Neural-network predictions for possibly hypothetical materials (not first-principles results)

| compound | method | remark | separation work [J/m^2] |
|---|---|---|---|
| Fm-3m CoSi2(110)/P63/mmc MoS2(0001) interface | ML-r²SCAN+rVV10 | this method failed a lab check | 0.50 |
| C2/m SrBi2O4(100)/I-4 Cu2ZnSnS4(100) interface | ML-r²SCAN+rVV10 | this method failed a lab check | 0.18 |
| P4/mbm RbAlF4(100)/Cm InGa3N4(010) [wurtzite (11-20)] interface | ML-r²SCAN+rVV10 | this method failed a lab check | 0.73 |
| Fm-3m Pt(100)/Cmc21 Zn2PN3(100) interface | ML-r²SCAN+rVV10 | this method failed a lab check | 2.24 |
| P3221 SiO2(01-11)/P-3m1 SrMg2As2(0001) interface | ML-r²SCAN+rVV10 | this method failed a lab check | 1.75 |
| P42/mnm IrO2(110) on Fm-3m PbS(100) | ML-r²SCAN+rVV10 | this method failed a lab check | 1.45 |
| Fm-3m DyH2(111)/P21/c HfO2(111) interface | ML-r²SCAN+rVV10 | this method failed a lab check | 1.50 |
| P63/mmc Tm(10-11) on Fm-3m NaCl(100) | ML-r²SCAN+rVV10 | this method failed a lab check | 0.50 |
| F-43m GaAs(110)/I41/a CaWO4(001) interface | ML-r²SCAN+rVV10 | this method failed a lab check | 0.39 |
| Fm-3m KCl(110)/Pbca HfO2(010) interface | ML-r²SCAN+rVV10 | this method failed a lab check | 0.74 |
| Pmmn Cu3Al(001) on R-3m YOF(0001) | ML-r²SCAN+rVV10 | this method failed a lab check | 0.47 |
| Pm-3m KMgF3(100)/Fm-3m Cu(111) interface | ML-r²SCAN+rVV10 | this method failed a lab check | 0.66 |
| I4/mmm ZrAl3(001) on Pm-3m YPd3(110) | ML-r²SCAN+rVV10 | this method failed a lab check | 4.09 |
| Fd-3m ZnRh2O4(110)/P42/mnm TiO2(100) interface | ML-r²SCAN+rVV10 | this method failed a lab check | 1.59 |
| I-4 Cu2ZnGeTe4(001)/P-421c Pd4Se(100) interface | ML-r²SCAN+rVV10 | this method failed a lab check | 2.38 |
| Pnma CaTiO3(001)/P21/c SrBiO3(010) interface | ML-r²SCAN+rVV10 | this method failed a lab check | 2.08 |